Rough figures, taken from calculations and perturbed at random

* α-Al2O3, Br_i [+1]: approximate r2SCAN migration barrier (in all three dimensions) 1.46 eV